Crystal	Symmetry	Functional	Hole mass [m_e]
Ca(SbF6)F	P3, No. 143	ML-DFT (r2SCAN)	21